Output of a DFT surrogate for known or invented materials (not calculations)

Calculations on AlSbO4 [No. 13] with ML-DFT-r2SCAN yield a static dielectric constant of 10.9.
With ML-DFT-r2SCAN, we obtain for the amorphous SiO2/HfO2 interface modified by an oxide layer of 75 at.% P and 25 at.% Yb on a cation basis (remark: a learned potential made the glass; this method failed a lab check; the HfO2 is largely crystalline) a threshold shift of -0.346 V.
Calculations on a-Ge-Sb-Te (31 at.% Sb and 24 at.% Te, balance Ge) with ML-r²SCAN with HSE06's shift (remark: a learned potential made the glass; this method failed a lab check) yield an estimated Tauc gap of 0.27 eV.
Calculations on Li2ZnSnSe3S [No. 2] with ML-DFT-r2SCAN yield a hole mass of 1.01 m_e.
With ML-DFT-r2SCAN, we obtain for the (1 0 2) face of Zr2Pd2InSb [No. 122] (from the bulk band edges) an ionization potential of 4.28 eV.
Calculations on the (1 0 0) face of RhGa [No. 19] with ML-DFT-r2SCAN yield a surface energy of 1.54 J/m2.
Calculations on Sc3Fe2Ir [No. 123] with ML-DFT-r2SCAN yield a formation energy of -0.33 eV/atom.
With an ML model of the study of adsorption in HSE06 (starting from r²SCAN's structures), we obtain for the (100) surface of Cs2RbAs2 [C2/c] an adsorption energy of H by HSE06 of -0.10 eV.
With ML-DFT-HSE06, we obtain for F on O's site in SrCaO2 [Cmcm] (remark: further charges may be stable) a transition level above valence band (+1/0) of 4.85 eV.
With ML-r²SCAN+rVV10, we obtain for Lu(OH)2Cl [P21/m] (remark: without LO-TO splitting) a highest zone-center phonon of 3768 cm-1.
Calculations on Na2CuFeO4 [No. 18] with ML-DFT-HSE06 yield an electronic permittivity of 5.14.
With ML-DFT-HSE06, we obtain for F incorporated on the O sublattice in SrInGaO4 [No. 160] (remark: further charges may be stable) a transition level above valence band (+1/0) of 3.49 eV.
With ML-DFT-r2SCAN, we obtain for La5Fe2Au [I4/mcm] a resistivity at 300 K of 207 μΩ cm.
With ML-DFT-r2SCAN, we obtain for LaAl14Si2Ru7Rh10 [No. 225] a plasma frequency of 3.63 eV.
With ML-r²SCAN+rVV10 with HSE06 band edges, we obtain for BaHfN2(001) covered by GaP(110) a valence offset (film less substrate) of -1.31 eV.
Calculations on the TiC(100)/PdSe2 monolayer junction with ML-r²SCAN+rVV10 with HSE06 band edges (remark: this method failed a lab check) yield an electron barrier of 0.93 eV.
With ML-r²SCAN+rVV10 with HSE06 band edges, we obtain for interstitial Ag in Cu2ZnSiTe4 [No. 121] (under the most favorable growth conditions for the defect) (remark: further charges may be stable) a formation energy with Fermi level in mid gap of 1.43 eV.
Calculations on InAl2Zn6 [No. 191] with ML-DFT-r2SCAN yield a formation energy of 0.10 eV/atom.
Calculations on Sr in Pd at 750 K with ML-DFT-r2SCAN yield a free energy of segregation to grain boundaries of -1.02 eV.
With ML-DFT-r2SCAN, we obtain for the (101) surface of BaSrAg2O4 [P4/mmm] a work function of 3.86 eV.
With ML-DFT-r2SCAN, we obtain for Al4Ni9IrPt [No. 4] a plasma frequency of 2.72 eV.
With ML-r²SCAN with HSE06 band edges, we obtain for the Ca–α-Ga2O3(0001) interface (remark: this method failed a lab check) an electron barrier of -0.10 eV.
Calculations on a β-AlGaO3/β-Ga1.75In0.25O3 heterostructure, (010) orientation, at the in-plane lattice constant of β-In0.25Ga1.75O3 with an ML model of a dielectric-dependent hybrid + SOC (remark: this method failed a lab check) yield an electron barrier from the first layer into the second of -1.21 eV.
Calculations on the (1 0 1) face of Ag3Ga [No. 140] with ML-DFT-r2SCAN yield a work function of 4.39 eV.